Compound & Symmetry & Method & Remark & Result \\
\hline
Bi2TiI2 bilayer & - & ML-r2SCAN+rVV10 & this method failed a lab check & work of separation 0.256 J/m² \\
C5H8O3Te & P-1 & ML-r2SCAN+rVV10 & - & hole mass 3.4 m_e \\